an ML model of the study of adsorption in HSE06 (starting from r2SCAN's structures) gives the (102) surface plane of YPd5Pt2 (No. 139) an adsorption energy of O by HSE06 of 0.6 eV. an ML model of the study of adsorption in HSE06 (starting from r2SCAN's structures) gives the (110) surface plane of Mg4ZrRh5 (No. 123) an adsorption energy of S by HSE06 of -2.6 eV. ML-DFT (r2SCAN) gives the (103) surface plane of Hf3Pd2Cu (No. 123) an adsorption energy of H by r2SCAN of -1.0 eV. an ML model of the study of adsorption in HSE06+D4 (starting from r2SCAN's structures) gives the (10-10) surface plane of Ni2ZrGe (No. 194) an adsorption energy of H by HSE06+D4 of -1.1 eV. an ML model of the study of adsorption in HSE06+D4 (starting from r2SCAN+D4's structures) gives the (111) surface plane of ThPd4Zn (No. 216) an adsorption energy of CO by HSE06+D4 of -1.4 eV. ML-RPBE gives the (211) surface plane of Ti12Ir3Si (No. 221) an adsorption energy of OH by RPBE of -2.2 eV. an ML model of the study of adsorption in HSE06 (starting from r2SCAN's structures) gives the (100) surface plane of strontia (SrO) (No. 225) an adsorption energy of H by HSE06 of 1.1 eV. ML-RPBE predicts that the (001) surface plane of SrPdAg2 (No. 139) has an adsorption energy of H by RPBE of -0.1 eV. ML-DFT (r2SCAN) gives the (11-1) surface plane of Fe3Al2Ge (No. 12) an adsorption energy of N by r2SCAN of -0.8 eV. ML-RPBE predicts that the (11-23) surface plane of Mo3S4 (No. 148) has an adsorption energy of OH by RPBE of 0.0 eV. ML-RPBE predicts that the (01-12) surface plane of Ac4In2O9 (No. 165) has an adsorption energy of H by RPBE of 0.1 eV. an ML model of the study of adsorption in HSE06+D4 (starting from r2SCAN's structures) gives the (130) surface plane of Ti4AlN2 (No. 63) an adsorption energy of H by HSE06+D4 of -1.4 eV. ML-DFT (r2SCAN) predicts that the (01-13) surface plane of Hf3In2Ge (No. 164) has an adsorption energy of H by r2SCAN of -0.9 eV. an ML model of the study of adsorption in HSE06+D4 (starting from r2SCAN's structures) predicts that the (0001) surface plane of CrTiNbO6 (No. 149) has an adsorption energy of OH by HSE06+D4 of 0.8 eV. an ML model of the study of adsorption in HSE06 (starting from r2SCAN's structures) gives the (0001) surface plane of LiB8N8 (No. 156) an adsorption energy of CO by HSE06 of -0.1 eV. ML-RPBE predicts that the (10-1) surface of Pd2Co5Hg2Bi4Te2 (P2) has an adsorption energy of OOH by RPBE of 3.9 eV. ML-DFT (r2SCAN) predicts that the (001) surface of Cu3Br2 (P-421m) has an adsorption energy of F by r2SCAN of 0.7 eV. ML-BEEF-vdW, on RPBE's structures gives the (001) surface plane of CeAg2Ge2 (No. 139) an adsorption energy of O by BEEF-vdW of -1.5 eV. ML-RPBE gives the (100) surface plane of Sc2RuSi2 (No. 127) an adsorption energy of H by RPBE of -0.9 eV. an ML model of the study of adsorption in HSE06+D4 (starting from r2SCAN's structures) predicts that the (210) surface plane of ordered Mg0.75Hg0.25Te (No. 215) has an adsorption energy of CO by HSE06+D4 of -0.6 eV. ML-RPBE predicts that the (01-12) surface of Ac3Ga30Co3Bi18OsAu21 (R-3) has an adsorption energy of OH by RPBE of -0.5 eV. an ML model of the study of adsorption in HSE06 (starting from r2SCAN's structures) predicts that the (112) surface of CaMn4Co4Sb3Rh4 (Pmm2) has an adsorption energy of CO by HSE06 of -2.2 eV. an ML model of the study of adsorption in HSE06+D4 (starting from r2SCAN's structures) gives the (110) surface plane of Zr4GaGe7 (No. 25) an adsorption energy of H by HSE06+D4 of -0.4 eV. an ML model of the study of adsorption in HSE06+D4 (starting from r2SCAN's structures) gives the (100) surface plane of La4BiNS2 (No. 63) an adsorption energy of H by HSE06+D4 of -0.8 eV. an ML model of the study of adsorption in HSE06+D4 (starting from r2SCAN's structures) gives the (001) surface plane of V8C2O (No. 12) an adsorption energy of OH by HSE06+D4 of -2.3 eV. an ML model of the study of adsorption in HSE06+D4 (starting from r2SCAN+rVV10's structures) predicts that the (01-12) surface plane of Rh2AuIn4 (No. 166) has an adsorption energy of O by HSE06+D4 of 1.3 eV. ML-DFT (r2SCAN) predicts that the (001) surface plane of Sc5NbZn4 (No. 123) has an adsorption energy of F by r2SCAN of -2.8 eV. ML-RPBE gives the (110) surface plane of NiIrGe2 (No. 26) an adsorption energy of H by RPBE of -0.3 eV. ML-RPBE predicts that the (101) surface plane of CuAg (No. 123) has an adsorption energy of HCOO by RPBE of -0.6 eV. an ML model of the study of adsorption in HSE06+D4 (starting from r2SCAN+rVV10's structures) gives the (110) surface plane of CdAl2SnN4 (No. 31) an adsorption energy of O by HSE06+D4 of 1.8 eV. ML-BEEF-vdW, on RPBE's structures gives the (010) surface of Rb3LiOsO4 (C2/c) an adsorption energy of H by BEEF-vdW of -0.3 eV. ML-RPBE gives the (0001) surface plane of SrLaIr2Ge2 (No. 164) an adsorption energy of N by RPBE of 0.0 eV.